Estimated by a model fitted to DFT

tetragonal Ta2Si(101) on top of tetragonal Y2BiO2(103) by ML-estimated r²SCAN+rVV10 -> work of separation 2 J m⁻²
InSe(0001) (P-6m2) on top of hexagonal InN(0001)B by ML-estimated r²SCAN+rVV10 -> work of separation 0.38 J m⁻²
rock-salt CdO(100) on top of enargite-type Cu3PSe4(010) by ML-estimated r²SCAN+rVV10 -> work of separation 0.55 J m⁻²
cubic Ho2O3(110) on top of orthorhombic YAlO3(001) by ML-estimated r²SCAN+rVV10 -> work of separation 2.01 J m⁻²